According to ML-r2SCAN+rVV10 with HSE06 band edges, a gold (110) contact to 1L titanium trisulfide (remark: this method failed a lab check) has a Schottky barrier height for electrons of 0.22 eV.
At the ML model of the study of adsorption in HSE06+D4 (starting from r2SCAN's structures) level, the (2 0 1) face of Ag₄ScY [Cmmm] shows an OH adsorption energy (HSE06+D4) of -2.16 eV.
According to ML-r²SCAN, LaSrSeO6 [P312] has an ωp of 0.78 eV.
According to ML-r²SCAN, Tm2Bi4BrO8F [P1] has an electron effective mass m* of 0.39 m_e.